Machine-learning estimates, not calculations

{"formula": "tetragonal Ir3Si (101)/trigonal Pr2O2S (0001) interface", "xc": "ML-estimated r2SCAN+rVV10", "remark": "this method failed a lab check: work of separation", "work of separation per unit area [J/m2]": 1.69}
{"formula": "fcc Co (100)/cubic Rb2TeCl6 (110) interface", "xc": "ML-estimated r2SCAN+rVV10", "remark": "this method failed a lab check: work of separation", "work of separation per unit area [J/m2]": 0.69}
{"formula": "orthorhombic TiSi (210)/bcc W (110) interface", "xc": "ML-estimated r2SCAN+rVV10", "work of separation per unit area [J/m2]": 4.15}
{"formula": "bcc V (110)/cubic Mo3Ge (100) interface", "xc": "ML-estimated r2SCAN+rVV10", "work of separation per unit area [J/m2]": 4.98}
{"formula": "Mg(0001) on HfC(001) (rock salt structure)", "xc": "ML-estimated r2SCAN+rVV10", "remark": "this method has passed no lab check, and failed one on pairs that react", "interface separation energy [J/m2]": 1.53}
{"formula": "tetragonal Hf5Te4 (100)/fcc Co (100) interface", "xc": "ML-estimated r2SCAN+rVV10", "work of separation per unit area [J/m2]": 1.98}
{"formula": "tetragonal BaWO4 (112)/tetragonal BaO2 (001) interface", "xc": "ML-estimated r2SCAN+rVV10", "work of separation per unit area [J/m2]": 0.53}
{"formula": "hexagonal Nb2AlC (0001)/hexagonal Ba4Ta2O9 (0001) interface", "xc": "ML-estimated r2SCAN+rVV10", "remark": "this method failed a lab check: work of separation", "work of separation per unit area [J/m2]": 0.65}